| formula | symmetry | theory | estimated band gap Eg [eV] |
|---|---|---|---|
| LiAg7Ga8O16 | P1 | ML-r2SCANh | 1.64 |